Estimated by a model fitted to DFT

Q: What does estimated HSE06 hybrid DFT give for Lu$_{Ti}$–Ta$_{Ti}$ in rutile (O$_2$Ti) (remark: shallow levels aren't counted)?
A: The transition level above valence band (+2/+1) is 0.28 eV.

Task: estimate the surrogate HSE06 hybrid DFT result for W on Al's site next to interstitial Fe in zinc-blende AlAs (space group F-43m).
Answer: binding energy (positive if they attract) (Fermi level at the conduction band's bottom) 0.65 eV

Q: What does surrogate HSE06 hybrid DFT give for Ga$_{Si}$–Sn$_{Si}$ in alpha-quartz O$_2$Si?
A: The binding energy (positive if they attract) (Fermi level at the conduction band's bottom) is -1.11 eV.

Task: estimate the ML-HSE06 hybrid DFT result for a pair made of scandium replacing hafnium and vanadium at an interstitial site in HfO$_2$ (space group Pca2$_1$).
Answer: binding energy (positive if they attract) (Sc_Hf(-1) + vanadium_i(+1) → Sc_Hf–vanadium_i(0)) 0.48 eV